Calculated results with some random noise added

Within approximate HSE06, Mg on Hf's site next to Zr on Hf's site in monoclinic HfO2 in P21/c (remark: the host may rearrange around Mg_Hf–Zr_Hf(+1); a lower state of Mg_Hf–Zr_Hf(+1) may be missing) is found to have a (+/0) defect level above the top of the valence band of 0.72 eV.